Estimates, from a fitted model

# ML-estimated bandgap [eV]; ML-estimated volume per atom [Å³/atom]; ML-estimated linear expansion coefficient [10⁻⁶/K]; ML-estimated Debye characteristic temperature [kelvin]; ML-estimated heat of formation [eV/atom]
Sm3SiClO6: 5.5 14.72 10 384 -3.59
Ge0.64Sn0.36O2: 4.1 10.73 4.9 594 -1.96
GeS0.9Se0.1: 1.5 21.0 14 267 -0.34
Cu3NbSO3: 2.4 14.90 10 308 -1.35
Cu0.15Li0.85Cl: 4.6 17.54 34 345 -1.88
YbAs2BiO8 (I4_1/amd, No. 141): 3.5 13.37 7.2 366 -2.06
Bi3Fe5O12: 2.0 13.55 9 356 -1.53
Li2ZnSiS4: 4.0 19.34 11 373 -1.22